Surrogate-model predictions for real and hypothetical materials

We ran ML-LDA on a (10-1)-oriented Mg11Ag2Ir2Rh surface in #3 and found that its workfunction is 3.75 eV.
We ran ML-r²SCAN+rVV10 with HSE06 band edges on the Sn (100)/single-layer PdS2 contact (remark: this method failed a lab check) and found that its n-type barrier height is 0.48 eV.
We ran ML-DD-RSH-CAM on the point defect H_{i} in ordered GeTe0.5Se0.5 in #160 (remark: further charges may be stable) and found that its (−/0) charge transition level above the VBM is 0.00 eV.
We ran ML-r²SCAN+U on Sr5NiO6 in C2/m (at 300 K) and found that its lattice contribution to thermal conductivity in the isotopically pure limit is 2.57 W/m-K.
We ran ML-r²SCAN on Sc2Ir5Ge in #55 and found that its predicted E_gap is 0.00 eV.
We ran ML-r²SCAN+rVV10 on ZrCoBi (100) on hexagonal CdSe (10-10) (remark: this method failed a lab check) and found that its ideal work of separation is 1.34 J/m².
We ran ML-HSE on C14H16MnN2O6 in #14 and found that its predicted E_gap is 3.28 eV.
We ran ML-r²SCAN on the (110) surface of In3Ga5O12 in Ia-3d and found that its ionization potential (IP) is 6.58 eV.
We ran ML-r²SCAN+rVV10 on LiNp2U2Bi4S13 in #2 and found that its predicted E_gap is 0.41 eV.
We ran ML-r²SCAN+rVV10 with HSE06 band edges on Sb (0001) on a Ca3SnO (100) substrate, fit 2 (remark: this method failed a lab check) and found that its n-type barrier height is 0.74 eV.
When amorphous C87N7Si6 at 2.926 g/cm³ is calculated with ML-r²SCAN+rVV10 (remark: a learned potential made the glass), the elastic modulus (E) is 505 GPa.
We ran an ML model of a learned potential on amorphous Si88Mg12 oxynitride with 38% N and found that its specific mass is 2.65 g/cm³.
We ran ML-r²SCAN on Ba3Nd4C6N2O18 in #11 and found that its optical permittivity ε_opt is 3.33.
We ran ML-RPBE on a (010)-oriented GeRhAs2 surface in #63 and found that its ΔE_ads(OH) at the RPBE level is 0.14 eV.
We ran ML-HSE06 + SOC on the Al0.75In0.25As/In0.875Ga0.125As0.6875P0.3125 interface on a (001) In0.75Ga0.25As substrate (remark: this method failed a lab check) and found that its valence band step from In0.875Ga0.125As0.6875P0.3125 to In0.25Al0.75As is -0.13 eV.
We ran ML-optB86b-vdW on Sc2S5 in Fmmm and found that its predicted E_gap is 0.21 eV.
We ran ML-r²SCAN with HSE06's shift on amorphous Ti43Ta41Al16 oxide (remark: a learned potential made the glass; this method failed a lab check) and found that its predicted Tauc bandgap Eg is 4.27 eV.
When a (100)-oriented Mg4PdRh6As6 surface in #131 is calculated with ML-RPBE, the ΔE_O (RPBE) is 0.05 eV.
We ran ML-r²SCAN+rVV10 on amorphous Ti–Hf–Zn–O (26.6 at.% Ti, 4.5 at.% Hf, 3.4 at.% Zn and 65.5 at.% O) (remark: a learned potential made the glass) and found that its elastic modulus (E) is 126 GPa.
We ran ML-r²SCAN+rVV10 on Ba5Sb2OSe in P4/mmm and found that its effective mass of holes is 0.34 m_e.
When ZnTe/Hg0.6875Zn0.0625Cd0.25Te on In0.0625Ga0.9375Sb(001) is calculated with ML-HSE06 + SOC (remark: this method failed a lab check), the valence band step from Hg0.6875Zn0.0625Cd0.25Te to ZnTe is -0.47 eV.
We ran ML-r²SCAN+rVV10 on HfTe2 (0001) on LiCl (100), fit 2 (remark: this method failed a lab check) and found that its ideal work of separation is 0.22 J/m².
We ran ML-r²SCAN on a learned potential's paths on migration of the Cs vacancy in CsGeB3O7 in #33 (ion charge: 2, path: the easiest) and found that its migration barrier Em is 0.85 eV.
When dilute-limit Ca incorporation in beta-titanium is calculated with ML-r²SCAN, the solution enthalpy referenced to the pure solute element is 2.04 eV.
We ran ML-r²SCAN+rVV10 with HSE06 band edges on Y on In's site in In3AlSb4 in I-42m (in the growth that favours it most) (remark: further charges may be stable) and found that its formation energy with the Fermi level at midgap is 1.77 eV.
We ran ML-r²SCAN, quasi-harmonic to first order on Lu2MgSn5PtO15 in #1 and found that its mean linear thermal expansion coefficient at 300 K from r2SCAN is 6.0 ppm/K.
We ran ML-r²SCAN on Mo3Ga on a diamond (110) substrate and found that its interface energy per unit area is 4.08 J/m².
When amorphous SiO2/HfO2 with an oxide layer of 50% In and 50% Y is calculated with ML-r²SCAN (remark: a learned potential made the glass; this method failed a lab check; the HfO2 is largely crystalline), the threshold-voltage change (ΔVTH) is -0.263 V.
We ran ML-r²SCAN on Nd2HfS5 in #62 and found that its effective mass of holes is 0.68 m_e.
When Pt (111) on CaGe2O5 (10-1) is calculated with ML-r²SCAN+rVV10 (remark: this method failed a lab check), the ideal work of separation is 1.32 J/m².
We ran ML-r²SCAN on a (20-23)-oriented Rh3Si2Bi surface in #191 and found that its surface formation energy is 1.22 J/m².
When monolayer HfS2 on NiSi2(111) is calculated with ML-r²SCAN+rVV10, the unrelaxed work of separation W_sep is 0.51 J/m².